Estimates, from a fitted model

Columns: ML-estimated Poisson ratio; ML-estimated temperature of fusion [K]; ML-estimated ΔH_f [eV/atom]
La0.9Dy0.1, 0.27, 1207, -0.05
MgZrNi2Sb2, 0.26, 1474, -0.69
Zr2.1Ni2Sn0.9, 0.31, 1685, -0.64
Au0.94Zn0.06Ge4, 0.33, 641, 0.04
TaLiGa2O6, 0.28, 1683, -2.6
K3In(PO4)2, 0.26, 1466, -2.5
LaTiMn, 0.31, 1125, -0.06
TiZr4ON4 (Fm-3m), 0.26, 2886, -2.1